Neither calculated nor measured, every value below is a machine-learned model's estimate of what the named method would find. Some random noise has been added.

Density functional theory with ML-HSE06 puts the interstitial binding energy (relative to the existing neutral cluster and a distant neutral interstitial, positive if bound) for an interstitial Ru atom held at a cluster of four Ge substituted next to a vacancy in Si (Fd-3m) at 3.2 eV.
For a system consisting of substitutional Te on the Si site at the interface of amorphous Sc0.8Y0.2O1.5 on Si(001) (remark: an idealized interface; a learned potential made the glass), the ML-r2SCAN bulk-to-interface segregation energy is about -1.0 eV.
Modelling an interstitial Cu atom paired with Y substituting for B at nearest-neighbour distance in bulk hexagonal BN with ML-HSE06, one finds that the pair binding energy (neutral charge states, negative if unbound) is about 2.33 eV.
The segregation energy (energy change on moving the dopant from inside the semiconductor to its most stable interface site) for the Sb-on-Si substitution at the boundary between Si(110) and a film of Au (fcc) (remark: an idealized interface), according to ML-r2SCAN, is -0.8 eV.
Note that the ML-HSE06 neutral binding energy (referenced to the two isolated neutral defects, positive if pairing is favoured) for Ni on the Si sublattice directly beside the Zn_i defect in SiGe (F-43m) is about 1.9 eV.
In ML-HSE06, the pair binding energy (neutral charge states, negative if unbound) associated with the first-neighbour pair formed by the Cd monovacancy and one Be atom in place of a host Cd atom in zinc-blende CdTe is about 0.45 eV.
